These calculated values have been blurred a little, so none is exact

compound  system  theory  remark  result
ZnO  pair made of a Mg substitutional on Zn and a Sn substitutional on Zn (Mg$_{\mathrm{Zn}}$–Sn$_{\mathrm{Zn}}$)  approximate HSE06  -  double donor level (2+/+) above E$_{v}$ 1.67 eV
β-Ga$_{2}$O$_{3}$  Ga interstitial (Ga$_{\mathrm{i}}$)  approximate HSE06  -  transition level (3+/+) above E$_{v}$ 3.44 eV
AlN  pair made of a Li substitutional on Al and a Zn substitutional on Al (Li$_{\mathrm{Al}}$–Zn$_{\mathrm{Al}}$)  approximate HSE06  -  donor level (+/0) above E$_{v}$ -0.14 eV
GaP  pair made of a S substitutional on P and a P-site vacancy (S$_{\mathrm{P}}$–V$_{\mathrm{P}}$)  approximate HSE06  the host may rearrange around S_P–v_P(0); S_P–v_P can rearrange into a lower defect  transition level (2+/0) above E$_{v}$ 0.61 eV